Estimates, from a fitted model

# ML-estimated enthalpy of formation from the elements [eV/atom]; ML-estimated thermal conductivity [W m⁻¹ K⁻¹]
Y<sub>5</sub>Ir<sub>2</sub> is -0.64 1.2
Cr<sub>2</sub>Se<sub>3</sub>O<sub>9</sub> is -1.42 3.4
SrCeTe<sub>3</sub> is -1.64 1.0
In<sub>4</sub>Ni<sub>3</sub> is -0.22 56
Hf<sub>3</sub>PN is -1.43 13
Sr<sub>4</sub>As<sub>3</sub>H<sub>3</sub>O<sub>5</sub> is -1.86 1.9
KBiCl<sub>4</sub> is -1.45 0.55
TaSN<sub>9</sub> is 0.40 2.9
NaCeBr<sub>4</sub> is -2.12 0.79
Dy<sub>3</sub>Sb<sub>5</sub>O<sub>12</sub> is -2.42 2.1
bismuth selenochloride is -0.67 1.0
Rb2AgAuCl6 is -1.21 0.70
Mn7GeO12 is -2.03 4.2
As<sub>4</sub>Te<sub>7</sub> is -0.05 1.2
RbBiF4 is -2.61 0.80
SmSBr is -2.32 1.3